Rough figures, taken from calculations and perturbed at random

1. polar orthorhombic HfO2 (Pca21), F_O-V_O: approximate HSE transition level below conduction band (0/-1) 0.9 eV